Within ML-HSE06 + SOC, the interface of Si0.6875Ge0.1875Sn0.125 with Si1−xGex (x = 0.65625), strained to Ge (110) (remark: this method failed a lab check) is found to have an electron barrier from the first layer into the second of 0.2 eV.